At the ML-r²SCAN level, TiN on top of amorphous ZrO2, interfacial oxygen 2 nm⁻² (remark: a learned potential made the glass) shows an ideal work of separation with unrelaxed surfaces of 3.72 J m⁻².